ML-r2SCAN+rVV10 predicts that 1L-ZrS3 supported on titanium(0001) has a work per unit area to rigidly separate the interface of 6.47 J m⁻².

ML-r2SCAN+rVV10 gives 1L-MoSSe (Se side down) supported on rhodium ditelluride a work per unit area to rigidly separate the interface of 0.32 J m⁻².

ML-r2SCAN+rVV10 gives 1L-SnS supported on tantalum disulfide a work per unit area to rigidly separate the interface of 0.44 J m⁻².

ML-r2SCAN+rVV10 predicts that monolayer GaSe on V(110) has a work per unit area to rigidly separate the interface of 3.68 J m⁻².